Learned estimates of DFT results for possibly hypothetical materials (not first-principles results):

When an amorphous SiO2/HfO2 stack with an oxide layer whose cations are 50% radium and 50% yttrium at a combined areal density of 10.9×10¹⁴ cm⁻² is calculated with ML-DFT (r2SCAN) (remark: a learned potential made the glass; this method failed a lab check; the HfO2 is largely crystalline), the threshold shift is -0.80 V.
When CrAuSe4 [P2/m] is calculated with ML-r²SCAN and r²SCAN+rVV10, the static permittivity is 17.
We ran ML-r²SCAN+rVV10 on double-layer TaIrS4 (remark: this method failed a lab check) and found that its work of separation is 0.34 J/m².
When Ti4Zr3Y9N8 [Cmmm] is calculated with ML-DFT-PBEsol, the estimated band gap is 0.0 eV.
When amorphous Ti41Y37Si22 oxide is calculated with ML-DFT (r2SCAN) (remark: a learned potential made the glass), the formation energy is -3.3 eV/atom.
When BaPtP2O8 [C2/m] is calculated with ML-PBEsol+U (remark: without LO-TO splitting), the top optical phonon is 1183 cm⁻¹.
When S vacancy in Cu2SiS3 [Cc] is calculated with ML-r²SCAN with HSE06 band edges (remark: further charges may be stable), the transition level above valence band (0/-1) is 1.6 eV.
When amorphous Se-P (34 at.% P, balance Se) is calculated with ML-r²SCAN+rVV10 (remark: a learned potential made the glass), the density is 3.7 g/cm³.